Crystal, Theory, Remark, n-type Schottky barrier height [eV]
Ni3Sn4/AlAs(001) interface, ML-r2SCAN with HSE06 band edges, this method failed a lab check, 0.95
ZrMo2/Cd2SeTe(001) interface, ML-r2SCAN with HSE06 band edges, this method failed a lab check, -0.01
Au3Cu on AlN(10-10), ML-r2SCAN with HSE06 band edges, this method failed a lab check, 3.20
YIr/InP(001) interface, ML-r2SCAN with HSE06 band edges, this method failed a lab check, 0.08
MoRh3/diamond(111) interface, ML-r2SCAN with HSE06 band edges, this method failed a lab check, 4.28
Zr3Ir on ZnSe(001), ML-r2SCAN with HSE06 band edges, this method failed a lab check, 0.90
Zr3Co on SiGe(110), ML-r2SCAN with HSE06 band edges, this method failed a lab check, 0.55
MoNi3/O-terminated diamond(110) interface, ML-r2SCAN with HSE06 band edges, this method failed a lab check, 3.60
"Pd2Ga on Si(110), with segregated P", ML-r2SCAN with HSE06 band edges, this method failed a lab check, 0.44
IrTe2/CdZnTe2(110) interface, ML-r2SCAN with HSE06 band edges, this method failed a lab check, 0.98
TaPt3 on β-Ga2O3(100), ML-r2SCAN with HSE06 band edges, this method failed a lab check, 0.77
WNi4/AlGaN2(10-10) interface, ML-r2SCAN with HSE06 band edges, this method failed a lab check, 2.03
Rh2Si/β-Ga2O3(100) interface, ML-r2SCAN with HSE06 band edges, this method failed a lab check, 0.55
BaSi/H-terminated diamond(110) interface, ML-r2SCAN with HSE06 band edges, this method failed a lab check, 3.38
ScIr/c-BN(110) interface, ML-r2SCAN with HSE06 band edges, this method failed a lab check, 2.99
"Ta5B6/Si(001) interface, with Bi segregated at the interface", ML-r2SCAN with HSE06 band edges, this method failed a lab check, 0.42
Ni3B on GaN(000-1), ML-r2SCAN with HSE06 band edges, this method failed a lab check, 0.70
"ZrW2/Si(001) interface, with La segregated at the interface", ML-r2SCAN with HSE06 band edges, this method failed a lab check, 0.25
TaSi2/ZnO(0001) interface, ML-r2SCAN with HSE06 band edges, this method failed a lab check, -0.73
ScB2 on AlGaN2(0001), ML-r2SCAN with HSE06 band edges, this method failed a lab check, 2.08
Hf2Ga/InAs(001) interface, ML-r2SCAN with HSE06 band edges, this method failed a lab check, -0.42
CaAl2/SiGe(110) interface, ML-r2SCAN with HSE06 band edges, this method failed a lab check, 0.65
ScB12/β-Ga2O3(100) interface, ML-r2SCAN with HSE06 band edges, this method failed a lab check, 0.11
YNi3/β-Ga2O3(010) interface, ML-r2SCAN with HSE06 band edges, this method failed a lab check, 0.20
CaAl2 on 3C-SiC(110), ML-r2SCAN with HSE06 band edges, this method failed a lab check, 0.65
TaNi2 on ZnO(10-10), ML-r2SCAN with HSE06 band edges, this method failed a lab check, -0.16
IrSi/6H-SiC(000-1) interface, ML-r2SCAN with HSE06 band edges, this method failed a lab check, 1.35
TiH2/BAs(001) interface, ML-r2SCAN with HSE06 band edges, this method failed a lab check, 1.01
Cr on 4H-SiC(000-1), ML-r2SCAN with HSE06 band edges, this method failed a lab check, 1.21
ErH2/AlGaN2(10-10) interface, ML-r2SCAN with HSE06 band edges, this method failed a lab check; 4f levels left out, 1.52
MgY/O-terminated diamond(001) interface, ML-r2SCAN with HSE06 band edges, this method failed a lab check, 4.08
Ni2In3/Si(001) interface, ML-r2SCAN with HSE06 band edges, this method failed a lab check, 0.56